Machine-learning estimates for materials that may not exist (not calculations):

With ML-DFT-r2SCAN, we obtain for CaNi2Zn5 (Immm, #71) a Poisson ratio of 0.343. Calculations on Zn4MnO5 (Cm, #8) with ML-DFT-r2SCAN yield a Poisson ratio of 0.377. Calculations on CaPtCr2O8 (P-3, #147) with ML-DFT-r2SCAN yield a Poisson ratio of 0.192. Calculations on TaNi4Sb2 (P42/mnm, #136) with ML-DFT-r2SCAN yield a Poisson ratio of 0.366. Calculations on La2CuGe2Si (Fmmm, #69) with ML-DFT-r2SCAN yield a Poisson ratio of 0.215. Calculations on Ta6Al6Tl4V9Te15 (P-1, #2) with ML-DFT-r2SCAN yield a Poisson ratio of 0.248. With ML-r2SCAN+rVV10, we obtain for CaLa2InN (P4/mmm, #123) a Poisson ratio of 0.220. With ML-DFT-r2SCAN, we obtain for Ba5Zn3 (P4/mmm, #123) a Poisson ratio of 0.226. With ML-DFT-r2SCAN, we obtain for Ba2MgSn (Fm-3m) a Poisson ratio of 0.218. With ML-DFT-r2SCAN, we obtain for PrSnAl (P-62m, #189) a Poisson ratio of 0.259. With ML-DFT-r2SCAN, we obtain for MgSc7Pd24 (R-3m) a Poisson ratio of 0.350. With ML-DFT-r2SCAN, we obtain for ThPt2B2C (I4/mmm, #139) a Poisson ratio of 0.315.